A fitted model's guesses for materials that may not exist (not simulated directly).

[ML-DFT-PBEsol] iridium oxide (Ir9O) in P2_1/m: incompressibility = 336 GPa
[ML-r²SCAN+rVV10] Sn3Sb2O in I4/mmm: incompressibility = 58 GPa
[ML-r²SCAN+rVV10] NbIrBe2 in Fm-3m: incompressibility = 219 GPa
[ML-DFT (r2SCAN)] AsTeO4Br in P-3c1: incompressibility = 28 GPa